Estimates, from a fitted model

Columns: ML-estimated elastic modulus E [GPa]; ML-estimated Debye temperature [kelvin]; ML-estimated polycrystalline bulk modulus [GPa]; ML-estimated highest Γ-point phonon frequency [cm⁻¹]; ML-estimated total thermal conductivity [W/(m K)]
Fe1 O6 Sb1 Sm2: 160, 410, 160, 675, 2.34
Pt0.99Ir0.01: 170, 237, 288, 189, 61
N1 Se1 V2: 210, 432, 156, 546, 6.9
TiAl0.2Co2Si0.8: 260, 512, 200, 371, 17.4
Ti0.72Ta0.28C: 506, 766, 270, 693, 37.7
Al6 P1: 100, 465, 81, 414, 34.2
Cl9 N1 Ti2 V8: 71, 299, 49.7, 579, 1.81
Ti0.9CW0.1: 480, 845, 255, 694, 30.4